Formula & Symmetry & Case & Method & Defect formation enthalpy ΔHf [eV] \\
\hline
Ta₂TiFe₂₄ & I4/mmm & point defect V(Ta)⁰, Ta-rich regime & ML-r²SCAN & 2.97 \\
OsZn₃ & Fm3̄m & point defect V(Os)⁰, Os-rich regime & ML-r²SCAN & -0.09 \\
InTiWN₂ & P4mm & point defect V(N)⁰, N-rich regime & ML-r²SCAN & 2.18 \\
Ca₂LaNbO₆ & R3 & point defect V(O)⁰, O-rich regime & ML-r²SCANh & 6.72 \\
SrAlPt₆B₄ & Pmmm & point defect V(Al)⁰, Al-rich regime & ML-r²SCAN & 1.63 \\
Sr₂MnMoO₆ & P2₁/c & point defect V(O)⁰, O-rich regime & ML-r²SCAN+U & 4.50 \\
Ba₃Ni₆Zn₅ & Immm & point defect V(Ni)⁰, Ni-rich regime & ML-r²SCAN & 0.37 \\
BaSnRuO₆ & P3̄1c & point defect V(Ba)⁰, Ba-rich regime & ML-r²SCAN+U & 9.56 \\
Sr₃In₂Sn₂ & Immm & point defect V(In)⁰, In-rich regime & ML-r²SCAN & 1.30 \\
magnesium selenate & P2/c & point defect V(O)⁰, O-rich regime & ML-r²SCAN & 1.55 \\
Y₅Ag₄In & P4/mmm & point defect V(Y)⁰, Y-rich regime & ML-r²SCAN & 1.79 \\
zirconium(II) oxide & P6̄2m & point defect V(O)⁰, O-rich regime & ML-r²SCAN & 5.99 \\
AgAlSiS₄ & I4̄ & point defect V(S)⁰, S-rich regime & ML-r²SCAN+rVV10 & 2.82 \\
TiMn2C3 & Immm & neutral C vacancy, C-rich & ML-r²SCAN & -0.08 \\
NaBaTaVO₆ & P4/nmm & point defect v(O)⁰, O-rich regime & ML-r²SCAN & 4.40 \\
magnesium aluminium oxide & P6₃ & point defect V(Mg)⁰, Mg-rich regime & ML-r²SCAN & 9.90 \\